According to ML-PBEsol, Ge₃IrLa(112) surface (space group I4mm) has a work function Φ of 4.2 eV.
At the ML-r2SCAN level, Hf₂NiPd₄(110) surface (space group P2) shows a work function Φ of 4.3 eV.
At the ML-r2SCAN level, InMg₉Se₂(113) surface (space group P4/mmm) shows a work function Φ of 3.6 eV.
According to ML-r2SCAN, RhTa₂V(111) surface (space group Fm3̄m) has a work function Φ of 3.8 eV.
According to ML-r2SCAN, CoH₂HfIr(112̄4) surface (space group P6₃/mmc) has a work function Φ of 4.3 eV.
At the ML-r2SCAN level, BiPt₂Tl(112̄2) surface (space group P6̄m2) shows a work function Φ of 4.3 eV.
According to ML-r2SCAN, LiO₄Rh₅(111) surface (space group P4/mmm) has a work function Φ of 4.7 eV.
According to ML-r2SCAN, InNi₂Si(101̄1) surface (space group P6₃/mmc) has a work function Φ of 4.4 eV.